Calculated results with some random noise added

Compound	Space group	Case	Theory	Remark	Result
cubic yttria	-	(H_i–Al_Y) defect complex	approximate DFT-HSE06	-	binding energy of the complex ((Al_Y–H_i)^- from Al_Y^0 + H_i^-, energy cost of separating the pair) -0.22 eV
α-quartz silicon dioxide	P3221, #154	(N_O–B_Si) defect complex	approximate DFT-HSE06	-	binding energy of the complex ((B_Si–N_O)^0 from B_Si^0 + N_O^0, energy cost of separating the pair) 2.1 eV
β-silicon nitride	P63/m, #176	diffusion of interstitial As, q=+1	approximate DFT-r2SCAN	-	E_mig along [0 0 1] 0.08 eV
zinc-blende boron arsenide	-	(V_As–Si_As) defect complex	approximate DFT-HSE06	Si_As–v_As(0) can rearrange into a lower defect; Si_As–v_As(-1) can rearrange into a lower defect	(0/−) thermodynamic transition level above the valence band edge 1.54 eV
ordered ferroelectric HZO	Pc, #7	diffusion of interstitial Ti, q=+4	approximate DFT-HSE06	The lowest form's or the saddle's largest moves, in the smaller cell and then in HSE06, add up to over 0.8 Å, so HSE06's value is less sure	E_mig along [1 0 0] 3.29 eV
C (carbon)	Fd-3m, #227	(Sn_C–Sn_C) defect complex	approximate DFT-HSE06	Sn_C–Sn_C(+1) may not be converged; Sn_C–Sn_C(0) may not be converged	(+/0) thermodynamic transition level above the valence band edge 2.24 eV
alpha-aluminum oxide	R-3c, #167	(Ti_Al–Mg_Al) defect complex	approximate DFT-HSE06	-	(+/0) thermodynamic transition level above the valence band edge 0.74 eV
monoclinic hafnia	P21/c, #14	(Li_i–Si_Hf) defect complex	approximate DFT-HSE06	-	binding energy of the complex (neutral pair from neutral constituents, energy cost of separating the pair) 2.11 eV
GaN (gallium(III) nitride)	-	(Li_Ga–C_Ga) defect complex	approximate DFT-HSE06	-	binding energy of the complex (neutral pair from neutral constituents, energy cost of separating the pair) 4.53 eV
Ge (germanium)	-	(Ga_Ge–As_Ge) defect complex	approximate DFT-HSE06	-	binding energy of the complex (neutral pair from neutral constituents, energy cost of separating the pair) 1.72 eV
bixbyite indium(III) oxide	Ia-3, #206	(Sn_In–Ga_In) defect complex	approximate DFT-HSE06	-	binding energy of the complex (EF at the CBM, energy cost of separating the pair) 0.26 eV
monoclinic gallium(III) oxide	-	(Zn_Ga–S_O) defect complex	approximate DFT-HSE06	-	binding energy of the complex (neutral pair from neutral constituents, energy cost of separating the pair) 0.9 eV
wurtzite AlN	P63mc	Ca on Al's site next to a vacancy of Al	approximate DFT-HSE06	the host may rearrange around Ca_Al–v_Al(-1); Ca_Al–v_Al can rearrange into a lower defect; v_Al can rearrange into a lower defect	binding energy of the complex ((Ca_Al–V_Al)^- from Ca_Al^- + V_Al^0, energy cost of separating the pair) 0.01 eV
zircon-type ZrSiO4	I41/amd, #141	O-vacancy-assisted migration of O-site S, q=+2	approximate DFT-HSE06	-	barrier to long-range migration in three dimensions 2.58 eV
hafnon (hafnium orthosilicate)	-	(Y_Hf–Ti_Hf) defect complex	approximate DFT-HSE06	-	(2−/3−) thermodynamic transition level above the valence band edge 6.72 eV
2H-molybdenum disulphide	-	(F_S–C_S) defect complex	approximate DFT-HSE06	-	binding energy of the complex ((C_S–F_S)^0 from C_S^0 + F_S^0, energy cost of separating the pair) 0.66 eV